# ML estimates for real and hypothetical materials

Hg0.375Zn0.625Se/Zn0.5625Mg0.4375S on GaP(001) was studied in ML-HSE06 + SOC (remark: this method failed a lab check), where its conduction band offset ΔE_c (positive if lower in Hg0.375Zn0.625Se) equals 1.2 eV.
Within ML-HSE06 + SOC, GaAs/In0.75Ga0.25P grown on InP(001) (remark: this method failed a lab check) is found to have a conduction band offset ΔE_c (positive if lower in GaAs) of 0.1 eV.